InMo3Se6 (Amm2) by ML-r²SCAN+U => enthalpy of formation -0.6 eV atom⁻¹
Sr2YAl4Si4Ni6 (C2/m) by ML-r²SCAN => enthalpy of formation -0.6 eV atom⁻¹
Zn3SbS6 (Pm) by ML-r²SCAN+rVV10 => enthalpy of formation -0.6 eV atom⁻¹
C8H12CuN18O6 (P-1) by ML-r²SCAN+rVV10 => enthalpy of formation -0.1 eV atom⁻¹
LaYCu4 (R3) by ML-r²SCAN => enthalpy of formation -0.2 eV atom⁻¹
Tl4Co3F10 (I4/mmm) by ML-HSE06+D3 => enthalpy of formation -2.1 eV atom⁻¹
Fe6RuPd5 (Immm) by ML-r²SCAN => enthalpy of formation -0.1 eV atom⁻¹
H15C13SeN5O5 (P2_1) by ML-r²SCAN+rVV10 => enthalpy of formation -0.2 eV atom⁻¹
Ac3HfAl5Sn2O18 (P2_1/c) by ML-r²SCAN => enthalpy of formation -3.2 eV atom⁻¹
ZnBeSnSiN4 (Pc) by ML-HSE => enthalpy of formation -0.6 eV atom⁻¹
Te4H40Ru10C6O15 (P2_1) by ML-r²SCAN+rVV10 => enthalpy of formation -0.6 eV atom⁻¹
LaCu2In2 (P2_1/m) by ML-r²SCAN => enthalpy of formation -0.4 eV atom⁻¹
Ti3Co4Sn4GePd4 (P-6) by ML-r²SCAN => enthalpy of formation -0.4 eV atom⁻¹
Zr6Mn53Al2Au6 (Cm) by ML-r²SCAN => enthalpy of formation -0.1 eV atom⁻¹
Ca8AsP3Br4 (R-3m) by ML-r²SCAN+rVV10 => enthalpy of formation -1.8 eV atom⁻¹
MnNbPd2Sn2 (R3m) by ML-r²SCAN => enthalpy of formation -0.4 eV atom⁻¹
Ge3Ir2Te3 (R-3) by ML-r²SCAN+rVV10 => enthalpy of formation -0.4 eV atom⁻¹
BaCaRu2Ge2 (P4mm) by ML-r²SCAN => enthalpy of formation -0.5 eV atom⁻¹
Bi2SiSe (P-3c1) by ML-r²SCAN+rVV10 => enthalpy of formation 0.0 eV atom⁻¹
Lu3S2 (R-3m) by ML-r²SCAN+rVV10 => enthalpy of formation -1.8 eV atom⁻¹
Ni10Te2Se3S5 (R3m) by ML-r²SCAN => enthalpy of formation -0.3 eV atom⁻¹
Si2Ag4Te3S3 (P2) by ML-r²SCAN => enthalpy of formation -0.3 eV atom⁻¹
Cs2Sc2NpS6 (C2/m) by ML-r²SCAN+rVV10 => enthalpy of formation -2.0 eV atom⁻¹
KSrAs (P4/nmm) by ML-HSE => enthalpy of formation -0.9 eV atom⁻¹